Q: What does ML-DFT (r2SCAN) give for BaGe3As5Pd12 (space group P2221)?
A: The modulus of rigidity is 32.0 GPa.

Task: estimate the ML-r²SCAN with HSE06's shift result for glassy 46.5Nb2O5-45SiO2-8.5La2O3 (mol%) (remark: a learned potential made the glass; this method failed a lab check).
Answer: estimated Tauc-plot optical bandgap 4.40 eV

Task: estimate the ML-DFT (r2SCAN) result for glassy 69.4TiO2-8.7Ta2O5-15ZrO2-6.9Nb2O5 (mol%) (remark: a learned potential made the glass).
Answer: εs 27.1

Q: What does ML-hybrid DFT (HSE06) give for orthorhombic Sr4V4O11 (space group Cmmm, orthorhombic)?
A: The estimated bandgap energy is 0.35 eV.

Q: What does ML-r²SCAN+rVV10 give for a monoclinic Pd7Se2(10-1)/cubic magnesium sulfide (100) junction (remark: this method failed a lab check)?
A: The W_sep is 1.04 J/m2.

Task: estimate the ML-DFT (r2SCAN) result for orthorhombic Ru3Al2Si (114) (space group Immm, orthorhombic).
Answer: surface energy σ 2.41 J/m2

Task: estimate the ML-r²SCAN+rVV10 result for glassy 29Al2O3-40SiO2-31SrO (mol%) (remark: a learned potential made the glass).
Answer: density ρ 3.16 g/cc

Task: estimate the ML-HSEsol result for monoclinic Zn2Al2Se5 (space group P2_1, monoclinic).
Answer: estimated bandgap energy 3.12 eV

Q: What does ML-DFT (r2SCAN) give for Co3ZnGa3 (space group P21/m)?
A: The bulk elastic modulus is 135 GPa.

Task: estimate the ML-r²SCAN with hybrid band edges result for amorphous Ga2Ge2O7 on 4H-SiC (remark: a learned potential made the glass; this method failed a lab check).
Answer: conduction band offset of Ga2Ge2O7 with respect to 4H-SiC -0.53 eV

Task: estimate the ML-DFT (r2SCAN) result for tetragonal LiCu2SbS4 (001) (space group I-42m, tetragonal).
Answer: IP 5.21 eV

Task: estimate the ML-DFT (r2SCAN) result for FeSi-type ZrSb (100).
Answer: surface energy σ 1.04 J/m2

Q: What does ML-r²SCAN+rVV10 give for CaPtH6 (space group R-3m)?
A: The mean linear CTE at room temperature is 23.4 10⁻⁶/K.

Q: What does ML-DFT (r2SCAN) give for Ba4SiTe2 (space group I-42d)?
A: The average lattice thermal conductivity κL at room temperature without isotope scattering (Boltzmann transport equation, r2SCAN) is 1.08 W/m-K.

Task: estimate the ML-DFT (r2SCAN) result for Ti9GeO20 (space group C2/m) (remark: without LO-TO splitting).
Answer: ω_max(Γ) 836 cm-1

Q: What does ML-r²SCAN+U give for monoclinic CaY8Ni3F32 (space group C2/m, monoclinic)?
A: The modulus of rigidity is 44.8 GPa.

Q: What does ML-DFT (r2SCAN) give for CaRhGe (space group Pnma)?
A: The estimated bandgap energy is 0.00 eV.

Task: estimate the ML-DFT (r2SCAN) result for hexagonal K5Cd3F12 (space group P-62m, hexagonal).
Answer: plasma frequency 0.49 eV

Q: What does ML-DFT (r2SCAN) give for orthorhombic Li14Au7Se3 (space group C222, orthorhombic)?
A: The modulus of rigidity is 21.0 GPa.

Task: estimate the ML-DFT (r2SCAN) result for the (001) surface of Zn2Si9O20 (space group I-42m).
Answer: IP 7.03 eV

Q: What does ML-DFT (r2SCAN) give for trigonal Ac3Mg2TcO9 (01-13) (space group P-3m1, trigonal)?
A: The E_vac − EF is 4.00 eV.

Q: What does ML-DFT (r2SCAN) give for PbSnS2 (space group Pmc21)?
A: The effective mass of a hole (m*h) is 0.44 m_e.

Task: estimate the ML-DFT (r2SCAN) result for cubic BaMgSc2In10 (space group Pm-3m, cubic).
Answer: bulk elastic modulus 50.4 GPa

Q: What does ML-r²SCAN and r²SCAN+rVV10 give for RbCaScBr6 (space group P-31c)?
A: The static dielectric constant ε0 is 6.01.